Formula, Symmetry, Case, Functional, Remark, Result
amorphous Ge41Te29S18Si12, -, -, ML-r2SCAN+rVV10, a learned potential made the glass, formation energy relative to the pure elements -0.06 eV per atom
zircon-type YVO₄ (110) on top of rhombohedral ScCl₃ (0001), -, -, ML-r2SCAN+rVV10 with HSE06 band edges, -, valence band offset of the film with respect to the substrate 0.12 eV
Y7Zr5U7C18, R-3m, "neutral C vacancy, C-rich", ML-r2SCAN meta-GGA, -, ΔEf 0.97 eV
AlRhO₃, #194, -, ML-HSE06 hybrid DFT, -, ε∞ 4.89